Estimates from a network trained on simulations for materials that may not exist:

With ML-r2SCAN+rVV10, we obtain for the CsSiAsTe(310) surface (space group P-43m) an ionization energy of 3.85 eV.

With ML-r2SCAN+rVV10, we obtain for the (100) facet of thorium ditelluride (ThTe2) (space group P2_1/c) an ionization energy of 5.40 eV.

With ML-r2SCAN, we obtain for the (110) surface of In2TeS2 (space group Cc) an ionization energy of 5.94 eV.

Calculations on the (010) surface of BaSiP2 (space group C2/c) with ML-r2SCAN yield an ionization energy of 3.42 eV.

With ML-r2SCAN+rVV10, we obtain for the NaBa3SrSiS4(114) surface (space group I-4) an ionization energy of 3.20 eV.

Calculations on the BaAlSiO4F(10-1) surface (space group P2_1/c) with ML-r2SCAN+D4 yield an ionization energy of 6.30 eV.

Calculations on the (110) facet of sodium metavanadate (NaVO3) (space group Fd-3m) with ML-r2SCAN yield an ionization energy of 7.05 eV.

With ML-r2SCAN, we obtain for the beta-tungsten(VI) oxide(001) surface (space group Pbcn) an ionization energy of 8.13 eV.

With ML-r2SCAN, we obtain for the Sb2N3F(100) surface (space group P-1) an ionization energy of 6.02 eV.

Calculations on the (001) surface of MgSiO2(TeO3) (space group P-1) with ML-r2SCAN yield an ionization energy of 6.24 eV.

Calculations on the PbAl4O7(010) surface (space group Pmn2_1) with ML-r2SCAN yield an ionization energy of 6.62 eV.

With ML-r2SCAN, we obtain for the Li2Y4Cu4Se9(20-1) surface (space group C2/m) an ionization energy of 4.59 eV.

Calculations on the (10-2) surface of ZnAuAl2SiN5 (space group P21) with ML-r2SCAN yield an ionization energy of 5.31 eV.

With ML-r2SCAN, we obtain for the (01-11) facet of Gd2O2(CCl2) (space group P-3m1) an ionization energy of 5.45 eV.

With ML-r2SCAN, we obtain for the (10-14) surface of LiBaLaMoO6 (space group R3) an ionization energy of 5.87 eV.

Calculations on the (110) facet of silicon tetrafluoride (SiF4) (space group I-43m) with ML-r2SCAN+D4 yield an ionization energy of 10.27 eV.

Calculations on the inverse spinel nickel gallate(110) surface (space group Imma) with ML-r2SCAN yield an ionization energy of 5.61 eV.

With ML-r2SCAN+rVV10, we obtain for the (11-1) surface of SiTe2 (space group P21/c) an ionization energy of 5.31 eV.

Calculations on the Cs3SbO4(10-1) surface (space group P2/c) with ML-r2SCAN yield an ionization energy of 3.22 eV.

With ML-r2SCAN+U+rVV10, we obtain for the CaMgCu6O8(10-10) surface (space group P6_3/mmc) an ionization energy of 5.15 eV.

With ML-r2SCAN+rVV10, we obtain for the HgAlAsS(11-20) surface (space group R3m) an ionization energy of 5.70 eV.

With ML-r2SCAN, we obtain for the Na5MoO5(001) surface (space group C2/m) an ionization energy of 1.96 eV.

Calculations on the Li3YBe4CuP5(100) surface (space group P4mm) with ML-r2SCAN yield an ionization energy of 4.02 eV.

Calculations on the Li2ZnSn2Ge3Se4S6(100) surface (space group P-1) with ML-r2SCAN+rVV10 yield an ionization energy of 5.85 eV.

Calculations on the BaGdHgRhBr10(221) surface (space group C2) with ML-r2SCAN+rVV10 yield an ionization energy of 6.59 eV.

Calculations on the Ba3SrSiGe3As8(010) surface (space group Cmc2_1) with ML-r2SCAN yield an ionization energy of 3.89 eV.

With ML-r2SCAN+rVV10, we obtain for the (100) surface of Mg4InPSe4 (space group Pmc21) an ionization energy of 5.84 eV.

With ML-r2SCAN+rVV10, we obtain for the Ca3Se2Te(10-10) surface (space group P6_3/mmc) an ionization energy of 4.94 eV.

Calculations on the Ba2LaLuZr2N6(-111) surface (space group P1) with ML-r2SCAN yield an ionization energy of 2.62 eV.

Calculations on the Fr2SeCl4(111) surface (space group P4/mmm) with ML-r2SCAN yield an ionization energy of 5.24 eV.

Calculations on the (201) facet of silver dimolybdate (Ag2Mo2O7) (space group C2/m) with ML-r2SCAN yield an ionization energy of 6.72 eV.

Calculations on the Ni3Zn7F20(105) surface (space group P2/m) with ML-r2SCAN yield an ionization energy of 7.50 eV.